These calculated values have been blurred a little, so none is exact

crystal & space group & system & theory & remark & result \\
\hline
wurtzite gallium nitride & P6$_3$mc & boron atom occupying a gallium lattice site adjacent to a cadmium atom occupying a gallium lattice site (B$_{\mathrm{Ga}}$–Cd$_{\mathrm{Ga}}$) & approximate HSE & - & donor level (0/+) below E$_c$ 3.79 eV \\
zincblende gallium arsenide & - & tellurium atom occupying an arsenic lattice site adjacent to a missing arsenic atom (Te$_{\mathrm{As}}$–v$_{\mathrm{As}}$) & approximate HSE & Te_As–v_As can rearrange into a lower defect; v_As can rearrange into a lower defect & binding energy (positive if bound) for Te$_{\mathrm{As}}^{+}$ + v$_{\mathrm{As}}^{+}$ -> (Te$_{\mathrm{As}}$-v$_{\mathrm{As}}$)$^{2+}$ -0.05 eV \\
Si & Fd-3m & S migration by the interstitial mechanism, diamond-cubic, charge 0 & approximate r²SCAN & - & E$_m$ (3D) 1.27 eV \\
alpha-alumina & - & calcium atom occupying an aluminum lattice site adjacent to a lanthanum atom occupying an aluminum lattice site (Ca$_{\mathrm{Al}}$–La$_{\mathrm{Al}}$) & approximate HSE & - & binding energy (positive if bound) for neutral pair from neutral constituents 0.23 eV \\
zircon-type ZrSiO$_4$ & - & aluminum atom occupying a silicon lattice site adjacent to an aluminum atom occupying a silicon lattice site (Al$_{\mathrm{Si}}$–Al$_{\mathrm{Si}}$) & approximate HSE & - & binding energy (positive if bound) for neutral pair from neutral constituents 0.42 eV \\
monoclinic hafnium oxide & P2$_1$/c & barium atom occupying a hafnium lattice site adjacent to a sulfur atom occupying an oxygen lattice site (Ba$_{\mathrm{Hf}}$–S$_{\mathrm{O}}$) & approximate HSE & - & binding energy (positive if bound) for Ba$_{\mathrm{Hf}}^{2-}$ + S$_{\mathrm{O}}^{2+}$ -> (Ba$_{\mathrm{Hf}}$-S$_{\mathrm{O}}$)$^{0}$ 2.43 eV \\
β-gallium oxide & - & aluminum atom occupying a gallium lattice site adjacent to a tin atom occupying a gallium lattice site (Al$_{\mathrm{Ga}}$–Sn$_{\mathrm{Ga}}$) & approximate HSE & - & binding energy (positive if bound) for E$_F$ at midgap 0.17 eV \\
4H-silicon carbide & P6$_3$mc & vanadium atom occupying a silicon lattice site adjacent to a missing silicon atom & approximate HSE & vanadium_Si–v_Si(0) can rearrange into a lower defect; vanadium_Si–v_Si can rearrange into a lower defect; v_Si can rearrange into a lower defect & binding energy (positive if bound) for neutral pair from neutral constituents 0.42 eV \\